Estimates from a network trained on simulations

ML-r2SCAN+rVV10 with HSE06 band edges predicts that 1L-ZrSe3 in contact with TiN(110) (remark: this method failed a lab check) has a barrier height Φ_Bn of 0.30 eV.
ML-r2SCAN meta-GGA gives Ca(ClO4)2 [P-3] a B_0 of 21.2 GPa.
ML-r2SCAN+rVV10 predicts that SrGe2F6 [C2/m] (remark: without LO-TO splitting) has a maximum zone-center phonon frequency (no LO-TO splitting) of 547 1/cm.
ML-r2SCAN meta-GGA gives SrPdAs (strontium palladium arsenide) [P63/mmc] an elastic shear modulus of 30.4 GPa.